Neural-network predictions (not calculations):

ML-r2SCAN run on In₈Cu₄Mg in No. 156 finished: shear modulus of elasticity = 25.2 GPa
ML-r2SCAN+rVV10 with HSE06 band edges run on orthorhombic MgGeN₂(100) covered by tetragonal CsAuCl₃(001) finished: valence band offset Ev(CsAuCl₃) − Ev(MgGeN₂) = 0.53 eV